Estimates for ideal, clean interfaces

Compound; Theory; Remark; Work of separation (WoS) [J/m2]
I4/mcm V5Si3(100) on Pnma Rb2ZnCl4(011); surrogate r2SCAN+rVV10; this method failed a lab check: work of separation; 0.91
cubic ZnS (110)/ScPdSb (100) junction; surrogate r2SCAN+rVV10; -; 0.81
R-3m Pt2Te3(0001) on Pn-3m Cu2O(111); surrogate r2SCAN+rVV10; this method failed a lab check: work of separation; 0.81
Pm-3m Ba3SnO(110) on Pn-3m Ag2O(110); surrogate r2SCAN+rVV10; this method failed a lab check: work of separation; 2.32
Pd (100)/K2PtS2 (011) junction; surrogate r2SCAN+rVV10; this method failed a lab check: work of separation; 1.21
Pt (100)/SmRh (100) junction; surrogate r2SCAN+rVV10; -; 4.61
SnO2 (110)/K2PtCl6 (110) junction; surrogate r2SCAN+rVV10; -; 0.42
BeF2 (10-10)/RuSi (110) junction; surrogate r2SCAN+rVV10; -; 0.48